Surrogate-model predictions

{"formula": "GaN", "case": "Ga-site As with an adjacent Ga vacancy [-1], wurtzite", "xc": "ML-predicted HSE06", "kinetic barrier to long-range diffusion [eV]": 2.92}
{"formula": "Si2N2O", "case": "Cr_int in charge state 0, orthorhombic", "xc": "estimated r2SCAN", "migration barrier [eV]": 0.29}
{"formula": "rutile TiO2", "case": "+2 state of interstitial W", "xc": "surrogate HSE06", "migration barrier [eV]": 2}
{"formula": "SnO2", "sg": "P42/mnm", "case": "Re migration by the interstitial mechanism, rutile, charge +2", "xc": "estimated r2SCAN", "activation energy for migration [eV]": 1.71}
{"formula": "WS2", "case": "Y interstitial, q = +3, bulk 2H", "xc": "surrogate r2SCAN", "energy barrier for diffusion (excluding formation) [eV]": 1.54}
{"formula": "GaSb", "case": "substitutional Zr on the Ga sublattice diffusing with a Ga vacancy with charge -4, zinc-blende", "xc": "surrogate HSE06", "migration energy [eV]": 2.14}
{"formula": "SiC", "sg": "F-43m", "case": "vacancy-mediated cadmium diffusion, 3C, on C's site, paired with a vacancy of C, charge -4", "xc": "estimated HSE06", "migration barrier [eV]": 4.83}
{"formula": "InGaAs2", "sg": "P-4m2", "case": "Pd_int carrying total charge +2, ordered zinc-blende", "xc": "ML-estimated r2SCAN", "kinetic barrier to long-range diffusion [eV]": 0.49}